Machine-learning estimates, not calculations

Q: What does ML-HSE06 give for Al on Ga's site next to a vacancy of Ga in zinc-blende GaSb?
A: The pair binding energy (Al_Ga(0) + v_Ga(-1) → Al_Ga–v_Ga(-1)) is 0.07 eV.

Task: estimate the ML-HSE06 result for the As_Ge-S_O complex in rutile GeO2.
Answer: binding energy (positive if they attract) (As_Ge(+1) + S_O(0) → As_Ge–S_O(+1)) 0.2 eV